- SrIr3B2 (P31m), (10-17) surface: an ML model of the study of adsorption in HSE06 (starting from r2SCAN+rVV10's structures) HSE06 adsorption energy of CO -2.75 eV
- hexagonal CaZn5 (11-22) (P6/mmm, hexagonal): ML-RPBE RPBE-calculated hydrogen adsorption energy ΔE_H* -0.05 eV
- monoclinic Ra2Ru3O8 (100) (C2/m, monoclinic): ML-RPBE RPBE-calculated hydrogen adsorption energy ΔE_H* -0.11 eV
- Mg4ZrIr4 (P-1), (10-1) surface: an ML model of the study of adsorption in HSE06+D4 (starting from r2SCAN's structures) O* adsorption energy ΔE_ads (hybrid DFT, HSE06+D4) -1.08 eV
- Ti2Ni3Si (P63/mmc), (0001) surface: an ML model of the study of adsorption in HSE06+D4 (starting from r2SCAN's structures) H* adsorption energy ΔE_ads (hybrid DFT, HSE06+D4) -0.73 eV
- Heusler Co2ZrAl (110): an ML model of the study of adsorption in HSE06+D4 (starting from r2SCAN's structures) S* adsorption energy ΔE_ads (hybrid DFT, HSE06+D4) -3.36 eV
- Rh4Zn3Sn (P4/mmm), (001) surface: ML-DFT (r2SCAN) ΔE_ads(OH) at the r²SCAN level -0.08 eV
- orthorhombic HfMoGa4 (001) (Amm2, orthorhombic): ML-BEEF-vdW, on RPBE's structures adsorption energy ΔE_H calculated with the BEEF-vdW functional -0.13 eV
- monoclinic TaZr4N (310) (C2/c, monoclinic): ML-DFT (r2SCAN) r²SCAN adsorption energy of O -3.77 eV
- rhombohedral Ge5S6 (0001) (R-3m, rhombohedral): ML-RPBE CO adsorption energy using the revised PBE functional of Hammer, Hansen and Nørskov 0.03 eV
- orthorhombic Y4Fe2Te13Pt2 (110) (Cmmm, orthorhombic): an ML model of the study of adsorption in HSE06 (starting from r2SCAN+rVV10's structures) ΔE_H* (HSE06) -0.06 eV
- perovskite bismuth indate (100) (Pna21, orthorhombic): an ML model of the study of adsorption in HSE06+D4 (starting from r2SCAN's structures) F* adsorption energy ΔE_ads (hybrid DFT, HSE06+D4) 0.60 eV